# Estimates from a network trained on simulations for known or invented materials (not simulated directly)

ML-DFT (r2SCAN) run on AlGaFe4B4 [Cmmm] finished: bulk modulus B = 206 GPa
ML-DFT (r2SCAN) run on Mn3Pd7 [Cmmm] finished: ħω_p = 3.99 eV
ML-DFT (r2SCAN) run on Rb2LiGaBi2 [Ibam], for T = 300 K finished: isotopically pure κph = 1.36 W/(m K)
ML-r2SCAN+rVV10 with HSE06 band edges run on Ir (100) (Fm-3m) deposited on CaPtF6 (01-12) (R-3) (remark: this method failed a lab check) finished: n-type SBH = 1.15 eV
ML-DFT (r2SCAN) run on ZnO (000-1) with a Re2P overlayer finished: interfacial energy γ = 1.35 J/m2
ML-DFT (r2SCAN) run on AlN (0001) with a CuAl2 overlayer finished: interfacial energy γ = 1.58 J/m2
ML-HSE06 + SOC run on GaSb0.5625As0.4375–In0.6875Al0.3125As0.25P0.75 heterointerface (substrate: In0.875Ga0.125P(001)) (remark: this method failed a lab check) finished: conduction band discontinuity ΔEc (positive if higher in In0.6875Al0.3125As0.25P0.75) = 0.05 eV
ML-r2SCAN+U run on Y5Bi2O12 [P-1] finished: bulk modulus B = 140 GPa
ML-DFT (r2SCAN) run on 4H-SiC (000-1) with a MoNi4 overlayer finished: interfacial energy γ = 1.22 J/m2
ML-r2SCAN+U run on LaMgCrSiO6 [Pc] finished: hole effective mass = 7.7 m_0
ML-r2SCAN+rVV10 with HSE06 band edges run on Ag2SiS3 (001) (P2_1/c)/BeO (11-20) (P6_3mc) finished: valence band discontinuity ΔEv (positive if higher in Ag2SiS3) = 2.86 eV
ML-DFT (r2SCAN) run on Na8Cr4SO18(NO3)2 [P-1] finished: predicted Eg = 2.53 eV
ML-DFT (r2SCAN) run on Ag7In [Fm-3m], paired In-on-Ag and Ag-on-In antisites, charge: 0 finished: ΔE for site exchange of a nearby atom pair = 0.09 eV
ML-DFT (r2SCAN) run on LiMgAg6F10 [C2/m] finished: ion-clamped dielectric constant = 4.46
ML-DFT (r2SCAN) run on triiron boride [P6_322], (10-10)-oriented surface finished: WF = 4.39 eV
ML-DFT (r2SCAN) run on Co solute in Ti at 900 K finished: Gibbs free energy of grain boundary segregation = -0.65 eV
ML-DFT (r2SCAN) run on amorphous Si60Al24Hf16 oxynitride with 59% N (remark: a learned potential made the glass) finished: εs = 10.0
ML-DFT (r2SCAN) run on elemental manganese [Im-3m], dilute-limit Zn incorporation finished: enthalpy of dissolution of the solute from its elemental form = -0.15 eV
ML-DFT (r2SCAN) run on YSc2In2Te [P6_3/mmc] finished: shear elastic modulus = 36.1 GPa
ML-DFT (r2SCAN) run on Mg2CdZn2S5 [I-4m2], for T = 300 K finished: isotopically pure κph = 10.0 W/(m K)
ML-r2SCAN+rVV10 run on RbNaGa2Cl8 [R-3] finished: average electron effective mass = 0.56 m_0
an ML model of the study of adsorption in HSE06 (starting from r2SCAN+rVV10's structures) run on PdPtAsSe [R3m], (20-25) surface finished: HSE06 adsorption energy of HCOO = -0.70 eV
ML-DFT (r2SCAN) run on silicon germanium oxynitride glass (Ge/(Si+Ge) = 0.06, N/(N+O) = 0.34) (remark: a learned potential made the glass) finished: εs = 5.46
ML-r2SCAN+rVV10 run on amorphous Nb36Y36Si28 oxide (remark: a learned potential made the glass) finished: Young's modulus E = 87 GPa
ML-r2SCAN+rVV10 with HSE06 band edges run on P4/mmm FePt(001) on I-43d Th3P4(100) (remark: this method failed a lab check) finished: n-type SBH = -0.14 eV
ML-r2SCAN with HSE06 band edges run on Ba3SrZn2W2O12 [R3m], Sr-site Ca (Ca(Sr)) (remark: further charges may be stable) finished: transition level ε(+/0) measured from the VBM = 0.69 eV
ML-r2SCAN+rVV10 with HSE06 band edges run on antiperovskite K3OI, O-site Cl (Cl(O)), growth conditions giving the lowest defect formation energy (remark: further charges may be stable) finished: energy of defect formation with the Fermi level at the gap centre = 0.53 eV
ML-r2SCAN+rVV10 run on Ta0.5Y0.23Zr0.23Si0.04O2.14 glass (remark: a learned potential made the glass) finished: Young's modulus E = 107 GPa
ML-r2SCAN+U run on K4Na2Li9La3O12 [I-4], for T = 300 K finished: isotopically pure κph = 1.92 W/(m K)
ML-r2SCAN with hybrid band edges run on a-Al0.7Sc0.3O0.6N0.6/GaN stack (remark: a learned potential made the glass; this method failed a lab check) finished: conduction band offset (barrier for electrons) = 1.40 eV
ML-r2SCAN+rVV10 run on S16H12F3NO4 [P-1] finished: average electron effective mass = 6.7 m_0
ML-DFT (r2SCAN) run on BaTiSi3O9 [P-6c2], for T = 300 K finished: isotopically pure κph = 3.09 W/(m K)